Rough figures, taken from calculations and perturbed at random

{"formula": "HfO2", "sg": "Pca21", "case": "N_O-Sc_Hf complex", "xc": "approximate HSE06", "position of the 0/-2 level above the VBM [eV]": 2.72}
{"formula": "HfZrO4", "sg": "Pc", "case": "C occupying one O site next to Si substituting for Hf, an ordered alloy", "xc": "approximate HSE06", "+1/-2 thermodynamic level (from VBM) [eV]": 3.95}
{"formula": "wurtzite GaN", "sg": "P63mc", "case": "empty Ga lattice site and substitutional F on the N site side by side", "xc": "approximate HSE06", "0/-1 ionization level above the VBM [eV]": 1.81}
{"formula": "baddeleyite (ZrO2)", "case": "C substituting for O", "xc": "approximate HSE06", "+3/-2 level, VBM-referenced [eV]": 3.03}
{"formula": "w-AlN", "case": "vacant N site next to a H interstitial", "xc": "approximate HSE06", "remark": "the atom fills the vacancy", "+2/0 level relative to the VBM [eV]": 3.12}